1. Rh3Mg on amorphous silica: ML-r2SCAN (remark: a learned potential made the glass) work of separation W_sep without relaxation 1.26 J m-2
2. TiZr on amorphous hafnium silicate, with 2 O/nm² at the interface: ML-r2SCAN (remark: a learned potential made the glass) work of separation W_sep without relaxation 2.83 J m-2
3. AuTi on amorphous silica: ML-r2SCAN (remark: a learned potential made the glass) work of separation W_sep without relaxation 1.14 J m-2
4. Co3Ti on amorphous alumina, with 2 O/nm² at the interface: ML-r2SCAN (remark: a learned potential made the glass) work of separation W_sep without relaxation 2.63 J m-2
5. Ir3Ba on amorphous Al2O3 with 7 O/nm² between them: ML-r2SCAN (remark: a learned potential made the glass) work of separation W_sep without relaxation 1.91 J m-2
6. crystalline AuPt on amorphous hafnium oxide, with 2 O/nm² at the interface: ML-r2SCAN (remark: a learned potential made the glass) work of separation W_sep without relaxation 1.83 J m-2
7. Zr3Si on amorphous zirconia: ML-r2SCAN (remark: a learned potential made the glass) work of separation W_sep without relaxation 3.77 J m-2
8. Zr3Sc on amorphous HfO2: ML-r2SCAN (remark: a learned potential made the glass) work of separation W_sep without relaxation 3.84 J m-2
9. crystalline TaAlC2 on amorphous hafnium oxide: ML-r2SCAN (remark: a learned potential made the glass) work of separation W_sep without relaxation 2.08 J m-2
10. Cr3Pt on amorphous zirconia: ML-r2SCAN (remark: a learned potential made the glass) work of separation W_sep without relaxation 2.87 J m-2
11. largely disordered Pb3Ti on amorphous Al2O3: ML-r2SCAN (remark: a learned potential made the glass) work of separation W_sep without relaxation 0.69 J m-2
12. Ti3Mg on amorphous alumina: ML-r2SCAN (remark: a learned potential made the glass) work of separation W_sep without relaxation 2.61 J m-2
13. MoTi on amorphous hafnium silicate: ML-r2SCAN (remark: a learned potential made the glass) work of separation W_sep without relaxation 2.59 J m-2
14. crystalline V3NbC4 on amorphous hafnium silicate: ML-r2SCAN (remark: a learned potential made the glass) work of separation W_sep without relaxation 0.79 J m-2
15. Ti3Ta on amorphous ZrO2 with 2 O/nm² between them: ML-r2SCAN (remark: a learned potential made the glass) work of separation W_sep without relaxation 4.45 J m-2
16. crystalline Mo3PbN4 on amorphous zirconia, with 4.5 O/nm² at the interface: ML-r2SCAN (remark: a learned potential made the glass) work of separation W_sep without relaxation 3.40 J m-2
17. crystalline AlTa on amorphous ZrO2 with 4.5 O/nm² between them: ML-r2SCAN (remark: a learned potential made the glass) work of separation W_sep without relaxation 3.14 J m-2
18. largely disordered cadmium on amorphous alumina, with 4.5 O/nm² at the interface: ML-r2SCAN (remark: a learned potential made the glass) work of separation W_sep without relaxation 2.79 J m-2
19. Ba3Sr on amorphous Al2O3: ML-r2SCAN (remark: a learned potential made the glass) work of separation W_sep without relaxation 2.49 J m-2
20. Zr3Pt on amorphous alumina: ML-r2SCAN (remark: a learned potential made the glass) work of separation W_sep without relaxation 3.37 J m-2
21. Ag3Si on amorphous alumina: ML-r2SCAN (remark: a learned potential made the glass) work of separation W_sep without relaxation 0.73 J m-2
22. largely disordered AlBe on amorphous HfO2 with 2 O/nm² between them: ML-r2SCAN (remark: a learned potential made the glass) work of separation W_sep without relaxation 3.07 J m-2
23. Ni3Ba on amorphous alumina: ML-r2SCAN (remark: a learned potential made the glass) work of separation W_sep without relaxation 1.50 J m-2
24. Ag3V on amorphous silica: ML-r2SCAN (remark: a learned potential made the glass) work of separation W_sep without relaxation 0.22 J m-2
25. largely disordered Ni3Hf on amorphous hafnium silicate, with 2 O/nm² at the interface: ML-r2SCAN (remark: a learned potential made the glass) work of separation W_sep without relaxation 2.63 J m-2
26. MgPt3 on amorphous hafnium oxide: ML-r2SCAN (remark: a learned potential made the glass) work of separation W_sep without relaxation 2.29 J m-2
27. PtAu on amorphous SiO2: ML-r2SCAN (remark: a learned potential made the glass) work of separation W_sep without relaxation 0.16 J m-2
28. Pd3Ba on amorphous hafnium oxide, with 7 O/nm² at the interface: ML-r2SCAN (remark: a learned potential made the glass) work of separation W_sep without relaxation 2.78 J m-2
29. largely disordered LuW on amorphous zirconia: ML-r2SCAN (remark: a learned potential made the glass) work of separation W_sep without relaxation 4.92 J m-2
30. Ta3Sb on amorphous zirconia, with 2 O/nm² at the interface: ML-r2SCAN (remark: a learned potential made the glass) work of separation W_sep without relaxation 2.47 J m-2
31. crystalline MoScN2 on amorphous alumina: ML-r2SCAN (remark: a learned potential made the glass) work of separation W_sep without relaxation 1.46 J m-2
32. AuV on amorphous hafnium oxide: ML-r2SCAN (remark: a learned potential made the glass) work of separation W_sep without relaxation 1.92 J m-2